- HfRhBi (space group F-43m), (110) surface, from the bulk band edges: ML-HSE06 hybrid DFT IP 4.11 eV
- SrZn2P2 (space group P-3m1, No. 164), (0001) face, from the bulk band edges: ML-HSE06 hybrid DFT IP 4.87 eV